According to ML-r2SCAN+rVV10, the (102) surface of CsAg2BiS3 (Pmm2) (from the bulk band edges) has an ionisation energy of 4.5 eV.

At the ML-HSE level, a Ba2GaRbSe4(101) slab (Pnma) (from the bulk band edges) shows an ionisation energy of 4.9 eV.

At the ML-r²SCAN level, a double perovskite O6SbSr2Y(10-1) slab (from the bulk band edges) shows an ionisation energy of 6.3 eV.

At the ML-HSE level, an AgF6InPb(100) slab (P4_2nm) (from the bulk band edges) shows an ionisation energy of 7.7 eV.

At the ML-r2SCAN+U level, the (001) surface of Cd2MnWS6 (P21/c) (from the bulk band edges) shows an ionisation energy of 5.8 eV.

According to ML-HSE, a Ba4O6Pt(11-20) slab (R-3c) (from the bulk band edges) has an ionisation energy of 3.5 eV.

At the ML-HSE level, a Mg6S5Te(131) slab (C2/m) (from the bulk band edges) shows an ionisation energy of 5.3 eV.

At the ML-r²SCAN level, an InAsO4·H2O(010) slab (P-1) (from the bulk band edges) shows an ionisation energy of 7.7 eV.

At the ML-HSE level, the (001) surface of Rb2MnS(P2S7) (P212121) (from the bulk band edges) shows an ionisation energy of 5.3 eV.

According to ML-r²SCAN, a RuSSb(101) slab (P2_1) (from the bulk band edges) has an ionisation energy of 5.0 eV.

According to ML-r²SCAN, a N2O6Sr(100) slab (Pa-3) (from the bulk band edges) has an ionisation energy of 8.7 eV.

According to ML-HSE, an O9P3Y(012) slab (P2_1/m) (from the bulk band edges) has an ionisation energy of 9.5 eV.

According to ML-HSE, the (116) surface of SrThV2O8 (I-4m2) (from the bulk band edges) has an ionisation energy of 8.3 eV.

At the ML-HSE level, a CuFSeSr(001) slab (P4/nmm) (from the bulk band edges) shows an ionisation energy of 5.2 eV.

According to ML-r²SCAN, a Ca7Cd14P16SrZn2(001) slab (I-42m) (from the bulk band edges) has an ionisation energy of 4.0 eV.

According to ML-r2SCAN+rVV10, an Au2Br9Rb3(10-11) slab (P-3m1) (from the bulk band edges) has an ionisation energy of 6.6 eV.

At the ML-HSE level, the (101) surface of AsO2 (Pnma) (from the bulk band edges) shows an ionisation energy of 8.7 eV.

At the ML-r2SCAN+rVV10 level, the (010) surface of BaHI (Pmn21) (from the bulk band edges) shows an ionisation energy of 6.0 eV.

According to ML-HSE, a CsF(211) slab (Pm-3m) (from the bulk band edges) has an ionisation energy of 6.8 eV.

At the ML-HSE level, a Ga2GeN4Zn(010) slab (Pmc2_1) (from the bulk band edges) shows an ionisation energy of 6.5 eV.

At the ML-r²SCAN level, an O4RaSe(010) slab (P2_1/c) (from the bulk band edges) shows an ionisation energy of 7.5 eV.

At the ML-r2SCAN+rVV10 level, the (010) surface of RaNb2Se4 (P21/m) (from the bulk band edges) shows an ionisation energy of 3.6 eV.

According to ML-HSE, a FOY(100) slab (Pmm2) (from the bulk band edges) has an ionisation energy of 7.0 eV.

According to ML-HSE, a tetragonal Al2S3(105) slab (from the bulk band edges) has an ionisation energy of 6.7 eV.

According to ML-r2SCAN+U, an O8Sr2Tl3Y(100) slab (P2_1/m) (from the bulk band edges) has an ionisation energy of 5.6 eV.

At the ML-HSE level, the (213) surface of SrBeGeO4 (I-4) (from the bulk band edges) shows an ionisation energy of 7.8 eV.

At the ML-HSE level, the (001) surface of Ba2TeO5 (C2/c) (from the bulk band edges) shows an ionisation energy of 5.0 eV.

According to ML-r²SCAN, a Ba4C4F2N8Zn(010) slab (P2_1/c) (from the bulk band edges) has an ionisation energy of 4.9 eV.

At the ML-HSE level, the (10-1) surface of Rb2PdO3 (C2/m) (from the bulk band edges) shows an ionisation energy of 4.4 eV.

According to ML-HSE, a CuO7STe(010) slab (Pca2_1) (from the bulk band edges) has an ionisation energy of 9.7 eV.

At the ML-HSE level, the (110) surface of K2GeF6 (Fm-3m) (from the bulk band edges) shows an ionisation energy of 10.7 eV.

At the ML-HSE level, a CF2OSn2(001) slab (Pccn) (from the bulk band edges) shows an ionisation energy of 6.0 eV.